compound & symmetry & theory & result \\
\hline
Ni$_{3}$Al$_{2}$ & P6$_{3}$/mmc & ML-DFT-r2SCAN & volume-normalized absorption cross section of a small nanosphere in water (700–1350 nm) 3.92 μm²/μm³ \\
YbIrRh & Imma & ML-DFT-r2SCAN & rms Fermi velocity ⟨v_F²⟩^(1/2) 2.30 ×10⁵ m/s \\
Yb2Ag5Bi3W6O28 & P4 & ML-r2SCAN shifted to the HSE06 gap with spin–orbit coupling & index of refraction at 589 nm for light polarized perpendicular to the c-axis 2.19 \\
KNi$_{4}$SbO$_{7}$ & P6$_{3}$mc & ML-DFT-r2SCAN & E$_{CB2}$ − E$_{CB1}$ 0.83 eV \\
ZnInAsS & R3m & ML-r2SCAN+rVV10 and r2SCAN & maximum thickness-shear electromechanical coupling coefficient k² 0.2 % \\
Lu6TeO12 & R-3 & ML-r2SCAN shifted to the HSE06 gap & optical anisotropy Δn in the long-wavelength limit 0.0194 \\
BaZn2Bi2 & P-3m1 & ML-r2SCAN+rVV10 & optical dielectric constant (imaginary part, 633 nm) 15.1 \\
N$_{3}$Al$_{2}$Ge$_{2}$ & Immm & ML-DFT-r2SCAN & real part ε$_{1}$ of the complex permittivity for 633 nm light 2.5 \\
BaCa$_{2}$TbH$_{9}$ & Immm & ML-r2SCAN shifted to the HSE06 gap & optical anisotropy Δn in the long-wavelength limit 0.034 \\
LiTb4Pd & F-43m & ML-DFT-r2SCAN & modulus of elasticity 52 GPa \\
NaBrO2F2 & Cm & ML-DFT-r2SCAN & centre of the most intense infrared absorption band 764 1/cm \\
AgMg(110) in contact with ZnAl$_{2}$O$_{4}$(001) & - & ML-r2SCAN+rVV10 & metal–substrate distance 2.00 Å \\